Estimates from a network trained on simulations for real and hypothetical materials (not simulated directly).

When cobalt-iron-zirconium-boron metallic glass (67 at.% Co, 14 at.% Fe, 7 at.% Zr and 12 at.% B) is calculated with ML-r²SCAN (remark: a learned potential made the glass), the per-atom formation energy is 0.00 eV per atom.
When orthorhombic InS(100) deposited on cubic BeSe(110) is calculated with ML-r2SCAN+rVV10 with HSE06 band edges, the ΔEv (InS relative to BeSe) is -0.93 eV.
We ran ML-r²SCAN on amorphous SiO2/HfO2 with an oxide layer of 75% U and 25% Nb (remark: a learned potential made the glass; this method failed a lab check; the HfO2 is largely crystalline) and found that its Vth shift is -0.248 V.
When (Lu,Po)Ox-inserted amorphous SiO₂/HfO₂ (inserted cations: 75% Lu, 25% Po) is calculated with ML-r²SCAN (remark: a learned potential made the glass; this method failed a lab check; the HfO2 is largely crystalline), the Vth shift is -0.614 V.